Compound; Space group; System; Method; Remark; ΔHf (EF = E_VBM + Eg/2) [eV]
triclinic SSe; P1; N_Se, at the chemical potential limit most favorable to the defect; ML-r²SCAN+rVV10 with HSE06 band edges; further charges may be stable; 2.87
tetragonal Ca2SeS; P4/nmm; Va_S, at the chemical potential limit most favorable to the defect; ML-r²SCAN+rVV10 with HSE06 band edges; further charges may be stable; -0.52